Estimates for ideal, clean interfaces

Task: estimate the surrogate r2SCAN+rVV10 result for a film of CoSn(0001) [P6/mmm] on Mg(10-10) [P63/mmc].
Answer: interfacial work of separation 2.44 J m⁻²

Q: What does surrogate r2SCAN+rVV10 give for a film of Ag2SeO4(011) [Fddd] on LaYO3(001) [Pnma]?
A: The interfacial work of separation is 1.52 J m⁻².